Within ML-r2SCAN+D3, GeS glass (atomic ratio Ge:S = 53:47) (remark: a learned potential made the glass) is found to have a predicted bandgap energy with band tails omitted of 1.5 eV.
The interchange of one Zn atom and one Ti atom in Ti₃Zn₃N (Fd3̄m) (charge: 0) was studied in ML-r2SCAN, where its close anti-site pair energy equals 3.0 eV.
Within ML-r2SCAN, a neutral nitrogen vacancy (V_N) in PbYHf₂N₂ (P6₃/mmc) (in the nitrogen-rich limit) is found to have an energy of formation of 4.0 eV.
Within ML-r2SCAN, the Cr₄Rh₂Ir₃ (401̄) surface (C2/m) is found to have an energy of adsorption of H₂O (r²SCAN meta-GGA) of -0.8 eV.